Learned estimates of DFT results for real and hypothetical materials:

Mg3Al4N6 (P-3m1), Ca on N's site; ML-r2SCAN with HSE06 band edges (remark: further charges may be stable); transition level ε(0/+) measured from the VBM 2.4 eV
ordered In₀.₇₅Al₀.₂₅N (Cm), point defect Hᵢ; ML-r2SCAN with HSE06 band edges (remark: further charges may be stable); transition level ε(0/+) measured from the VBM 1.4 eV
Sr2V2O7 (C2/m), Mo on V's site; ML-hybrid DFT (HSE06) (remark: further charges may be stable); transition level ε(0/+) measured from the VBM 3.8 eV
As₂S₆Zn (C2/c), point defect Cl_S; ML-hybrid DFT (HSE06) (remark: further charges may be stable); transition level ε(0/+) measured from the VBM 1.2 eV
CdGaNO (Pca2₁), point defect Si_Ga; ML-hybrid DFT (HSE06) (remark: further charges may be stable); transition level ε(0/+) measured from the VBM 1.6 eV
CuO₈S₂Zn (C2/m), point defect Znᵢ; ML-r2SCAN+rVV10 with HSE06 band edges (remark: further charges may be stable); transition level ε(0/+) measured from the VBM 2.8 eV
KO₂Y (R3̄m), point defect Cuᵢ; ML-hybrid DFT (HSE06) (remark: further charges may be stable); transition level ε(0/+) measured from the VBM 4.6 eV
SnGe2O6 (Ibam), F on O's site; ML-hybrid DFT (HSE06) (remark: further charges may be stable); transition level ε(0/+) measured from the VBM 3.6 eV
HgSe₄SiSn₂ (Pmn2₁), point defect Hg_Sn; ML-hybrid DFT (HSE06) (remark: further charges may be stable); transition level ε(0/+) measured from the VBM 0.1 eV
stannous selenide (Pnma), point defect Br_Se; ML-DD-RSH-CAM (remark: further charges may be stable); transition level ε(0/+) measured from the VBM 1.0 eV
scandium orthotantalate (Pnc2), point defect Zr_Sc; ML-r2SCAN with HSE06 band edges (remark: further charges may be stable); transition level ε(0/+) measured from the VBM 4.8 eV
MgMoO₄·H₂O (P1̄), point defect Hᵢ; ML-r2SCAN with HSE06 band edges (remark: further charges may be stable); transition level ε(0/+) measured from the VBM 4.2 eV
CaCd₄Te₅ (R3m), point defect Te_Cd; ML-hybrid DFT (HSE06) (remark: further charges may be stable); transition level ε(0/+) measured from the VBM 0.4 eV
MoSe₆W₂ (P6̄m2), point defect Hᵢ; ML-hybrid DFT (HSE06) (remark: further charges may be stable); transition level ε(0/+) measured from the VBM 1.2 eV
lanthanum pyrosilicate (P1̄), point defect Oᵢ; ML-r2SCAN with HSE06 band edges (remark: further charges may be stable); transition level ε(0/+) measured from the VBM 1.2 eV
Y3Ag4PSe6S3 (Cc), interstitial Ag; ML-hybrid DFT (HSE06) (remark: further charges may be stable); transition level ε(0/+) measured from the VBM 1.6 eV